Approximate values: calculated results with some random noise added.

Approximate r2SCAN+rVV10 with HSE06 band edges electron barrier from the lower sheet into the upper for monolayer MgAl2Se4 stacked on monolayer Bi2Se3 (remark: unreliable, as it has next to no gap): 2.35 eV.
With approximate r2SCAN+rVV10 with HSE06 band edges, the hole barrier from the lower sheet into the upper for InOCl on SnS2 (remark: this method failed a lab check: barrier for holes) is 1.95 eV.
[approximate r2SCAN (VASP, unrelaxed, k points: 10)] The shift of the electron barrier for a-Ti0.50Si0.50/Si interface model 17 with P_Si in plane 5 (site 1, 4 Si in the first shell) is about -0.76 eV.
We consider a missing magnesium atom paired with titanium substituting for magnesium in MgO, for which the approximate HSE06 hybrid DFT binding energy (positive if they attract) (between neutral defects) is 8.4 eV.
The approximate HSE06 hybrid DFT functional places the metastable transition level above valence band (+1/0) for a missing arsenic atom paired with boron substituting for gallium in GaAs (remark: B_Ga–v_As can rearrange into a lower defect) at about 0.84 eV.
Method: approximate HSE06 hybrid DFT; property: migration barrier (along [0 1 0]); structure: Ta(i) migration in ordered crystalline ZnGaInO4 (q = +5) (remark: The r2SCAN search in the smaller supercell gave a path whose top lies 0.4 eV above this path's highest saddle in that same cell; In r2SCAN a form with the displaced host atom further from the guest, or the host further rearranged, lies up to 1.2 eV below the lowest compact form); value: about 1.70 eV.
Approximate r2SCAN meta-GGA | zinc substituting for gallium paired with fluorine substituting for nitrogen in GaN | lowest energy found relative to the nearest pair (charge +1, 3.74 Å apart) | about 0.7 eV
[approximate r2SCAN meta-GGA] The transition level above valence band (+1/0) for Zr on Si's site next to interstitial Li in α-quartz SiO2 (P3221) is 5.3 eV.
At the approximate HSE06 hybrid DFT level, the binding energy (positive if they attract) (between neutral defects) for interstitial hydrogen paired with boron substituting for beryllium in bromellite (BeO) is about 4.3 eV.
The approximate HSE06 hybrid DFT data give the metastable transition level below conduction band (+2/+1) for As on Si's site next to interstitial H in α-quartz SiO2 (P3221) (remark: As_Si–H_i(+2) is lower with its parts further apart) as 5.53 eV.
In the approximate r2SCAN with HSE06 band edges description of Zr2Ga on top of GaSb (100) (remark: this method failed its lab check), the electron barrier is 0.25 eV.
The value we adopt for the approximate PBE0 transition level above valence band (+2/0) of an oxygen interstitial in ZrHfO4 (Pc, atomically ordered alloy) (remark: the host may rearrange around O_i(+2)) is 1.21 eV.
As for Zn substituting for Al or Ga at the AlN/GaN(0001) interface (sheet concentration of 2.85×10¹⁴ atoms/cm²), the segregation energy (from the interior of AlN) with approximate HSE06 hybrid DFT comes out at -0.2 eV.
Modelling nitrogen substituting for oxygen paired with fluorine substituting for oxygen in alpha-Al2O3 with approximate r2SCAN meta-GGA, one finds that the lowest energy found relative to the nearest pair (charge 0, 4.34 Å apart) is 0.43 eV.
For an InAlAs (In fraction 0.75)/AlSb heterostructure grown on GaSb(001), approximate HSE06+SOC gives the electron barrier from the first layer into the second as about 1.09 eV.
